Predictions of a model fitted to DFT for possibly hypothetical materials (not simulated directly)

When S_{N} in rhombohedral MgB9N (space group R-3m, No. 166) is calculated with ML-DFT-HSE06 (remark: further charges may be stable), the charge-state transition level (0/+1) under the CBM is 0.0 eV.